Estimated by a model fitted to DFT

m-hafnium oxide, F-for-O substitution next to a Cu interstitial by ML-predicted HSE06 (remark: shallow levels aren't counted) → E(0/2-) - E_VBM 5.37 eV